compound; theory; remark; Young's modulus of elasticity [GPa]
non-crystalline Nb0.95Al0.05OxNy (N/(N+O) = 0.06); ML-r2SCAN+rVV10; a learned potential made the glass; 74
non-crystalline P0.79Ti0.21O2.395; ML-r2SCAN+rVV10; a learned potential made the glass; 61
non-crystalline Al0.96Zr0.04OxNy (N/(N+O) = 0.07); ML-r2SCAN+rVV10; a learned potential made the glass; 167
amorphous Si86Ca14 oxynitride with 45% N; ML-r2SCAN+rVV10; a learned potential made the glass; 132
amorphous Si84B11Ba5 oxynitride with 66% N; ML-r2SCAN+rVV10; a learned potential made the glass; 160
non-crystalline Lu0.43Hf0.29Si0.28O1.785; ML-r2SCAN+rVV10; a learned potential made the glass; 111
amorphous H62B38 at 2.043 g/cm³; ML-r2SCAN+rVV10; a learned potential made the glass; 189
amorphous Si51Nb49 oxide; ML-r2SCAN+rVV10; a learned potential made the glass; 58
a-Fe68Ta21W11; ML-r2SCAN; "a learned potential made the glass; the modulus is about 15% above a fully relaxed glass's"; 158
non-crystalline As16Se27Te44Zn13; ML-r2SCAN+rVV10; a learned potential made the glass; 21
a-B25Mo47Zn28; ML-r2SCAN; "a learned potential made the glass; the modulus is about 15% above a fully relaxed glass's"; 179
non-crystalline As8S26Se66; ML-r2SCAN+rVV10; a learned potential made the glass; 11
non-crystalline La0.37Hf0.35Al0.28O1.675; ML-r2SCAN+rVV10; a learned potential made the glass; 109
amorphous Si96Ca4 oxynitride with 38% N; ML-r2SCAN+rVV10; a learned potential made the glass; 130
non-crystalline Si0.69Al0.31OxNy (N/(N+O) = 0.24); ML-r2SCAN+rVV10; a learned potential made the glass; 124
non-crystalline Zr0.45Bi0.41Hf0.14O1.795; ML-r2SCAN+rVV10; a learned potential made the glass; 87
non-crystalline C32H43Nb15O10 (2.290 g/cc); ML-r2SCAN+rVV10; a learned potential made the glass; 174
a-Co66P10Ta24; ML-r2SCAN; "a learned potential made the glass; the modulus is about 15% above a fully relaxed glass's"; 179
non-crystalline Ir6N45W49; ML-r2SCAN; "a learned potential made the glass; the modulus is about 15% above a fully relaxed glass's"; 216
non-crystalline In0.48Zn0.21Zr0.18Ge0.13O1.55; ML-r2SCAN+rVV10; a learned potential made the glass; 105
non-crystalline Bi82C4H6N8 (2.348 g/cc); ML-r2SCAN+rVV10; a learned potential made the glass; 42
non-crystalline In0.76Zn0.11Si0.08Ga0.05O1.485; ML-r2SCAN+rVV10; a learned potential made the glass; 104
amorphous Ti61Y21Lu18 oxide; ML-r2SCAN+rVV10; a learned potential made the glass; 121
amorphous H61Al25Na8Nb6 oxide; ML-r2SCAN+rVV10; a learned potential made the glass; 63